Machine-learning estimates, not calculations

{"compound": "wurtzite AlN", "system": "Ni on Al's site next to S on N's site", "method": "ML-HSE06", "binding energy evaluated at the valence band's top [eV]": 0.2}